Estimates for ideal, clean interfaces

When a GaGeTe(0001)/Na3Sb(0001) junction is calculated with ML-estimated r²SCAN+rVV10, the work of separation (WoS) is 0.29 J/m2.
We ran ML-estimated r²SCAN+rVV10 on a PtTe2(0001)/ZrNi3(0001) junction and found that its work of separation (WoS) is 1.95 J/m2.
We ran ML-estimated r²SCAN+rVV10 on a MoSi2(110)/Ta(100) junction and found that its work of separation (WoS) is 4.35 J/m2.
We ran ML-estimated r²SCAN+rVV10 on a β-W(110)/ThNi2(10-11) junction and found that its work of separation (WoS) is 4.25 J/m2.
We ran ML-estimated r²SCAN+rVV10 on a TaNi2(001)/Ag2SiO3(001) junction (remark: this method failed a lab check: work of separation) and found that its work of separation (WoS) is 2.93 J/m2.
We ran ML-estimated r²SCAN+rVV10 on a LaZn(110)/V3Si(110) junction and found that its work of separation (WoS) is 3.04 J/m2.
We ran ML-estimated r²SCAN+rVV10 on a BaPbO3(001)/rhombohedral CuAlO2(01-12) junction and found that its work of separation (WoS) is 1.6 J/m2.
When a Sc3InN(100)/YB4(001) junction is calculated with ML-estimated r²SCAN+rVV10, the work of separation (WoS) is 4.13 J/m2.
When a Co2B(110)/KCl(100) junction is calculated with ML-estimated r²SCAN+rVV10 (remark: this method failed a lab check: work of separation), the work of separation (WoS) is 0.53 J/m2.
When Fm-3m Yb(100) on Cmcm HfGe2(021) is calculated with ML-estimated r²SCAN+rVV10, the work of separation (WoS) is 2.27 J/m2.
When a NiB(010)/SrTe(100) junction is calculated with ML-estimated r²SCAN+rVV10 (remark: this method failed a lab check: work of separation), the work of separation (WoS) is 0.96 J/m2.
When a V2AlC(10-10)/MgPd(110) junction is calculated with ML-estimated r²SCAN+rVV10, the work of separation (WoS) is 1.78 J/m2.
We ran ML-estimated r²SCAN+rVV10 on Al(001) on top of ruthenium diboride-structured RuB2(210) (remark: this method has passed no lab check, and failed one on pairs that react) and found that its interfacial cleavage energy is 2.75 J/m2.
We ran ML-estimated r²SCAN+rVV10 on a δ-NbN(100)/IrGe4(10-10) junction and found that its work of separation (WoS) is 1.6 J/m2.
We ran ML-estimated r²SCAN+rVV10 on an Al(111)/B6O(0001) junction (remark: this method failed a lab check: work of separation) and found that its work of separation (WoS) is 2.73 J/m2.
When a Zr3Te(100)/TaRu(101) junction is calculated with ML-estimated r²SCAN+rVV10, the work of separation (WoS) is 3.15 J/m2.
When a hexagonal La(0001)/Mo3Al2C(110) junction is calculated with ML-estimated r²SCAN+rVV10, the work of separation (WoS) is 3.21 J/m2.
When a MoP(10-10)/hexagonal CdSe(11-20) junction is calculated with ML-estimated r²SCAN+rVV10 (remark: this method failed a lab check: work of separation), the work of separation (WoS) is 0.75 J/m2.
When a Cu(110)/ScAlO3(100) junction is calculated with ML-estimated r²SCAN+rVV10 (remark: this method failed a lab check: work of separation), the work of separation (WoS) is 1.4 J/m2.
When a Rh(100)/BaCu2Se2(001) junction is calculated with ML-estimated r²SCAN+rVV10 (remark: this method failed a lab check: work of separation), the work of separation (WoS) is 2.96 J/m2.
When a ZnTe(110)/MnPS3(001) junction is calculated with ML-estimated r²SCAN+rVV10, the work of separation (WoS) is 0.2 J/m2.
We ran ML-estimated r²SCAN+rVV10 on a VB2(10-11)/InGaO3(0001) junction (remark: this method failed a lab check: work of separation) and found that its work of separation (WoS) is 1.47 J/m2.
When an YPt3(110)/SnSe2(0001) junction is calculated with ML-estimated r²SCAN+rVV10 (remark: this method failed a lab check: work of separation), the work of separation (WoS) is 1.88 J/m2.
When Pm-3m SrTl(110) on P6/mmm TaB2(0001) is calculated with ML-estimated r²SCAN+rVV10, the work of separation (WoS) is 2.46 J/m2.
When a NiB(111)/As2Te3(001) junction is calculated with ML-estimated r²SCAN+rVV10 (remark: this method failed a lab check: work of separation), the work of separation (WoS) is 0.83 J/m2.
We ran ML-estimated r²SCAN+rVV10 on Fm-3m LaS(100) on R-3m HgIn(10-14) and found that its work of separation (WoS) is 1.33 J/m2.
We ran ML-estimated r²SCAN+rVV10 on a FeAs2(010)/Cu2CdGeTe4(001) junction and found that its work of separation (WoS) is 0.54 J/m2.
When a V2C(111)/TaN(10-10) [P-6m2] junction is calculated with ML-estimated r²SCAN+rVV10, the work of separation (WoS) is 3.51 J/m2.
We ran ML-estimated r²SCAN+rVV10 on a VRh3(110)/TbAs(100) junction and found that its work of separation (WoS) is 2.93 J/m2.
We ran ML-estimated r²SCAN+rVV10 on Ni(111) on Nb2O5(111) (B-type pentoxide structure) (remark: this method failed a lab check: a work of adhesion's change between two substrates) and found that its interfacial cleavage energy is 1.26 J/m2.
When a BaAg2(011)/Cu2SnTe3(121) junction is calculated with ML-estimated r²SCAN+rVV10, the work of separation (WoS) is 1.46 J/m2.
When Pm-3m TaIr3(111) on Pm-3m LaCd(110) is calculated with ML-estimated r²SCAN+rVV10, the work of separation (WoS) is 3.4 J/m2.